crystal & symmetry & system & functional & median lifetime (heat carriers) [ps] \\
\hline
Tb4N2Te3 & C2/m & at 300 K & ML-DFT-r2SCAN & 10.8 \\
CuInSeC & I212121 & at 300 K & ML-DFT-r2SCAN & 19.8 \\
Ac(TeO3)Cl & Pm-3m & at 300 K & ML-DFT-r2SCAN & 4.4 \\
BaGd2PtO5 & P-1 & at 300 K & ML-DFT-r2SCAN & 5.3 \\
K2La2SiS7 & I4_1/a, no. 88 & T = 300 K & ML-DFT-r2SCAN & 7.8 \\
In2TaNbO6 & Imm2, no. 44 & T = 300 K & ML-DFT-r2SCAN & 0.95 \\
Y2GeSe4(CSe3) & P-1, no. 2 & T = 300 K & ML-DFT-r2SCAN & 8.2 \\
SrCa2F6 & P-31m & at 300 K & ML-r2SCAN+U & 4.3 \\